Machine-learning estimates.

According to ML-r²SCAN, Ti and Fe on each other's sites in cubic Fe5Ti8 (I-43m) (charge: 0) has a swap energy ΔE_swap for two nearby atoms of 0.5 eV.
According to ML-r²SCAN, amorphous Ga0.47In0.45Mg0.08O1.46 (remark: a learned potential made the glass) has a static relative permittivity ε_r of 14.